Values estimated by a neural network for known or invented materials (not first-principles results).

When I-42m Cu2CdGeTe4(001) on Fm-3m NaF(100) is calculated with ML-r2SCAN+rVV10 with HSE06 band edges, the valence-band offset (Cu2CdGeTe4 minus NaF) is 4.51 eV.
When CaWO4 (001) on BaSnF6 (01-12) is calculated with ML-r2SCAN+rVV10 with HSE06 band edges, the valence-band offset (CaWO4 minus BaSnF6) is 2.44 eV.
We ran ML-r2SCAN+rVV10 with HSE06 band edges on Ca5P3O12F (11-20) on MoSe2 (0001) and found that its valence-band offset (Ca5P3O12F minus MoSe2) is -1.83 eV.
When P312 SrGeTeO6(11-20) on Pm-3m BaSnO3(100) is calculated with ML-r2SCAN+rVV10 with HSE06 band edges, the valence-band offset (SrGeTeO6 minus BaSnO3) is -1.04 eV.
When SrSnO3 (001) on CsCuO (100) is calculated with ML-r2SCAN+rVV10 with HSE06 band edges, the valence-band offset (SrSnO3 minus CsCuO) is -2.49 eV.
When Lu2O3 (100) on InN (10-10) is calculated with ML-r2SCAN+rVV10 with HSE06 band edges, the valence-band offset (Lu2O3 minus InN) is -1.41 eV.
We ran ML-r2SCAN+rVV10 with HSE06 band edges on Ba5Ta4O15 (0001) on cubic CdS (100) and found that its valence-band offset (Ba5Ta4O15 minus CdS) is -1.41 eV.
We ran ML-r2SCAN+rVV10 with HSE06 band edges on MgTi2O5 (001) on AlP (110) and found that its valence-band offset (MgTi2O5 minus AlP) is -2.68 eV.
We ran ML-r2SCAN+rVV10 with HSE06 band edges on C2/c SnNb2O6(100) on Pm-3m KNiF3(110) and found that its valence-band offset (SnNb2O6 minus KNiF3) is 2.98 eV.
When c-BN (110) on GdTaO4 (001) is calculated with ML-r2SCAN+rVV10 with HSE06 band edges (remark: 4f levels left out), the valence-band offset (BN minus GdTaO4) is 1.61 eV.
We ran ML-r2SCAN+rVV10 with HSE06 band edges on I-42d AgInS2(110) on Pm-3m SrZrO3(100) and found that its valence-band offset (AgInS2 minus SrZrO3) is 1.56 eV.
When Ge2ON2 (110) on GaAs (110), lattice match 3 is calculated with ML-r2SCAN+rVV10 with HSE06 band edges, the valence-band offset (Ge2ON2 minus GaAs) is -2.31 eV.
When Pnma Sr2Sn(001) on P-3m1 SrZn2As2(10-11) is calculated with ML-r2SCAN+rVV10 with HSE06 band edges, the valence-band offset (Sr2Sn minus SrZn2As2) is 0.46 eV.
When C2221 Y3TaO7(100) on I4/m Ga2Te5(101), fit 2 is calculated with ML-r2SCAN+rVV10 with HSE06 band edges, the valence-band offset (Y3TaO7 minus Ga2Te5) is -2.30 eV.
When rhombohedral Al2O3 (0001) on AlGa3N4 (010) [wurtzite (11-20)] is calculated with ML-r2SCAN+rVV10 with HSE06 band edges, the valence-band offset (Al2O3 minus AlGa3N4) is -1.77 eV.
We ran ML-r2SCAN+rVV10 with HSE06 band edges on InSe (0001) [P-6m2] on hexagonal CdS (10-10) and found that its valence-band offset (InSe minus CdS) is 0.57 eV.
We ran ML-r2SCAN+rVV10 with HSE06 band edges on InSe (0001) [P6_3/mmc] on ilmenite-type CaSnO3 (0001) and found that its valence-band offset (InSe minus CaSnO3) is 0.32 eV.
When MgI2 (0001) on K3P (10-10), lattice match 2 is calculated with ML-r2SCAN+rVV10 with HSE06 band edges, the valence-band offset (MgI2 minus K3P) is -3.68 eV.
When IrP3 (100) on SnO2 (100), lattice match 2 is calculated with ML-r2SCAN+rVV10 with HSE06 band edges, the valence-band offset (IrP3 minus SnO2) is 3.73 eV.
We ran ML-r2SCAN+rVV10 with HSE06 band edges on SrHfO3 (001) on AgAlSe2 (101) and found that its valence-band offset (SrHfO3 minus AgAlSe2) is -2.41 eV.
When Cmc21 Ag2GeS3(010) on P63/m Si3N4(10-10) is calculated with ML-r2SCAN+rVV10 with HSE06 band edges, the valence-band offset (Ag2GeS3 minus Si3N4) is 1.27 eV.
We ran ML-r2SCAN+rVV10 with HSE06 band edges on PbZrO3 (001) on AgScSe2 (10-10) and found that its valence-band offset (PbZrO3 minus AgScSe2) is -2.01 eV.
We ran ML-r2SCAN+rVV10 with HSE06 band edges on RuAl2 (111) on BaMg2P2 (10-11) and found that its valence-band offset (RuAl2 minus BaMg2P2) is 1.76 eV.
We ran ML-r2SCAN+rVV10 with HSE06 band edges on Pm-3m CsBr(110) on F-43m GaP(110) and found that its valence-band offset (CsBr minus GaP) is -1.91 eV.